formula  space group  theory  remark  result
Ir₃Mn gate on amorphous Al₂O₃, interfacial oxygen 4.5 nm⁻²  -  ML-r2SCAN meta-GGA  a learned potential made the glass; this method failed a lab check  metal gate effective work function 5.56 eV
Cr₃Co₅CuGe₃  Ibam, #72  ML-r2SCAN meta-GGA  -  formation enthalpy -0.02 eV/atom
TaZnSn  Pnma, #62  ML-r²SCAN, quasi-harmonic to first order  -  direction-averaged linear expansion coefficient α_L(300 K) computed with the r2SCAN functional 11.2 ppm/°C
HfTi2GeO8  Cm  ML-r2SCAN meta-GGA  -  electron band mass 2.64 mₑ